compound & theory & unrelaxed W$_{sep}$ [J/m2] \\
\hline
monolayer MoSi2N4 on Ta(110) & ML-r2SCAN+rVV10 & 0.35 \\
1L-MoSe$_{2}$ in contact with NbSe$_{2}$ & ML-r2SCAN+rVV10 & 0.32 \\
1L-α-In$_{2}$Se$_{3}$ (tetrahedral In down) in contact with Co (10-10) & ML-r2SCAN+rVV10 & 3.02 \\
monolayer ZrSe2 on TaN(100) & ML-r2SCAN+rVV10 & 1.69 \\
1L-SnS in contact with ZrSiS & ML-r2SCAN+rVV10 & 0.35 \\
1L-WSe$_{2}$ in contact with Fe (110) & ML-r2SCAN+rVV10 & 1.19 \\
monolayer SnS on HfTe2 & ML-r2SCAN+rVV10 & 0.30 \\
1L-α-In$_{2}$Se$_{3}$ (octahedral In down) in contact with Ag (111) & ML-r2SCAN+rVV10 & 0.87 \\
1L-PtS$_{2}$ in contact with Ta (111) & ML-r2SCAN+rVV10 & 6.67 \\
1L-WSi$_{2}$N$_{4}$ in contact with PtTe$_{2}$ & ML-r2SCAN+rVV10 & 0.28 \\
monolayer arsenene on PdBi2 & ML-r2SCAN+rVV10 & 0.32 \\
monolayer PtS2 on ZrN(100) & ML-r2SCAN+rVV10 & 2.12 \\
monolayer PbI2 on Y(10-10) & ML-r2SCAN+rVV10 & 3.29 \\
1L-ZrS$_{3}$ in contact with PdBi$_{2}$ & ML-r2SCAN+rVV10 & 0.36 \\
monolayer SnO on 1T-TaS2 & ML-r2SCAN+rVV10 & 0.24 \\
1L-WSSe (Se side down) in contact with VN (100) & ML-r2SCAN+rVV10 & 0.51 \\
1L-arsenene in contact with HfTe$_{2}$ & ML-r2SCAN+rVV10 & 0.22 \\
monolayer α-In2Se3 (octahedral In down) on NbS2 & ML-r2SCAN+rVV10 & 0.27 \\
1L-BiOBr in contact with Sb (0001) & ML-r2SCAN+rVV10 & 0.24 \\
monolayer PdS2 on Ta(100) & ML-r2SCAN+rVV10 & 7.19 \\
1L-MoTe$_{2}$ in contact with Mo (111) & ML-r2SCAN+rVV10 & 1.66 \\
1L-phosphorene in contact with Ru (11-20) & ML-r2SCAN+rVV10 & 6.09 \\
1L-SnS$_{2}$ in contact with As (0001) & ML-r2SCAN+rVV10 & 0.30 \\
1L-α-In$_{2}$Se$_{3}$ (octahedral In down) in contact with Ca$_{2}$N & ML-r2SCAN+rVV10 & 2.81 \\